# Approximate values from a learned model for possibly hypothetical materials (not calculations)

Calculations on Fe₄Pt₅Zn in P4/mmm with ML-DFT (r2SCAN) yield a plasma frequency ωp of 6.21 eV.
With ML-r2SCAN with HSE06 band edges, we obtain for tungsten on the tantalum site in CsTaO₃ in C2/m (remark: further charges may be stable) a (0/−) thermodynamic transition level above the valence band edge of 4.82 eV.
With ML-DFT (r2SCAN), we obtain for germanium silicon zirconium oxide glass (Si/(Ge+Si+Zr) = 0.38, Zr/(Ge+Si+Zr) = 0.16) (remark: a learned potential made the glass) a static dielectric constant ε0 of 6.21.
Calculations on chromium in platinum at 850 K with ML-DFT (r2SCAN) yield a grain boundary segregation free energy of 0.08 eV.
With ML-r2SCAN+rVV10, we obtain for NaPrSnSe₃ in Imm2 (remark: without LO-TO splitting) a maximum zone-center phonon frequency (no LO-TO splitting) of 176 cm-1.
Calculations on TaLuNbOx glass (Ta:Lu:Nb = 56:37:7) with ML-DFT (r2SCAN) (remark: a learned potential made the glass) yield a static dielectric constant ε0 of 17.1.
Calculations on amorphous Al38W33Si29 oxide with ML-r2SCAN+rVV10 (remark: a learned potential made the glass) yield a modulus of elasticity in tension of 56 GPa.
With ML-HSE06+SOC, we obtain for the In₀.₅Al₀.₅P/GaAs heterojunction, strained to Ge (001) (remark: this method failed a lab check) a conduction band offset (GaAs relative to In₀.₅Al₀.₅P) of -0.13 eV.
Calculations on Co(SO₄)₂ in P6₃/mmc with ML-r2SCAN+U+rVV10 and PBEsol+U yield an ε(0) of 9.3.
With ML-DFT (r2SCAN), we obtain for SrIn₃As₂ in P6/mmm an estimated band gap of 0.00 eV.
Calculations on Zr on Ge's site in ZrGeO4 in I41/a with ML-r2SCAN with HSE06 band edges (remark: further charges may be stable) yield a (+/0) thermodynamic transition level above the valence band edge of 0.80 eV.
Calculations on PtTeO₄(100) in P4/m with ML-DFT (r2SCAN) yield an E_vac − E_VBM of 6.40 eV.
Calculations on the In₀.₂₅Ga₀.₇₅P₀.₃₁₂₅Sb₀.₆₈₇₅/AlSb heterojunction, strained to Zn₀.₈₁₂₅Mg₀.₁₈₇₅Te (001) with ML-HSE06+SOC (remark: this method failed a lab check) yield a conduction band offset (AlSb relative to In₀.₂₅Ga₀.₇₅P₀.₃₁₂₅Sb₀.₆₈₇₅) of 0.76 eV.
With ML-DFT (r2SCAN), we obtain for CsNa₃P₄O₁₂·4H₂O(112) in Imm2 an E_vac − E_VBM of 6.88 eV.
With ML-r2SCAN with HSE06 band edges, we obtain for the strontium vacancy in K₃Sr₅ThF₁₇ in Pm (at the defect's most favorable μ limit) (remark: further charges may be stable) a defect formation energy with EF halfway between the VBM and CBM of -1.29 eV.
Calculations on HfTiAl in P6₃/mmc with ML-DFT (r2SCAN) yield a bulk modulus K of 116 GPa.
With ML-r2SCAN+rVV10, we obtain for ScZrF₇ in Imm2 a me* of 2.8 m_0.
With ML-DFT (r2SCAN), we obtain for ZrSi on top of ZnS(001) an interface energy of -0.04 J m-2.
Calculations on Mg₆ZnIn₃(111) in P2₁/m with ML-DFT (r2SCAN) yield a specific surface energy of 0.57 J m-2.
Calculations on hydrogen at an interstitial site in HfSe₃ in P2₁/m with ML-r2SCAN+rVV10 with HSE06 band edges (remark: further charges may be stable) yield a (+/0) thermodynamic transition level above the valence band edge of 0.61 eV.
Calculations on AlSbO₃ in C222₁ with ML-hybrid DFT (HSE06) yield an estimated band gap of 4.17 eV.
Calculations on monolayer GaS on NiSi2(111) with ML-r2SCAN+rVV10 with HSE06 band edges (remark: this method failed a lab check) yield a Schottky barrier to the conduction band of 0.97 eV.
With ML-DFT (r2SCAN), we obtain for Mo₂C on top of O-terminated diamond(100) an interface energy of -0.74 J m-2.
With ML-DFT (r2SCAN), we obtain for crystalline WTiN2 on amorphous HfO2 (remark: a learned potential made the glass; this method failed a lab check) an effective work function (EWF) of 3.77 eV.
With ML-DFT (r2SCAN), we obtain for La₄MgNi₃ in Pmm2 an estimated band gap of 0.00 eV.
Calculations on antisite zinc on the tin sublattice in Zn₂SnTiAs₄ in I4̄ with ML-r2SCAN with HSE06 band edges (remark: further charges may be stable) yield a (0/−) thermodynamic transition level above the valence band edge of 0.04 eV.
With ML-r2SCAN+rVV10, we obtain for a Dy(101̄0)/B₄C(010) stack (remark: this method failed a lab check) a work of separation of 4.17 J m-2.
With ML-r2SCAN+rVV10 with HSE06 band edges, we obtain for a HfC(100)/CaS(100) Schottky contact (remark: this method failed a lab check) a Schottky barrier to the conduction band of 1.54 eV.
With ML-hybrid DFT (HSE06), we obtain for the (110) surface of Ag2AsOH5 in Imm2 (from the bulk band edges) an E_vac − E_VBM of 5.29 eV.
Calculations on Be5Te3S2 in C2 (temperature: 300) with ML-r2SCAN+rVV10 yield a directionally averaged lattice thermal conductivity κl at 300 K for a monoisotopic composition (Peierls–Boltzmann equation, r2SCAN) of 40 W/m-K.
With ML-hybrid DFT (HSE06), we obtain for Ti14H10O2 in I4/m an estimated band gap of 0.00 eV.
With an ML model of a dielectric-dependent hybrid+SOC, we obtain for the Y₀.₅Bi₀.₅Al₀.₅Lu₀.₅O₃/AgNbO₃ heterojunction, strained to LSAT (001) (remark: this method failed a lab check) a valence band offset (Y₀.₅Bi₀.₅Al₀.₅Lu₀.₅O₃ relative to AgNbO₃) of 0.22 eV.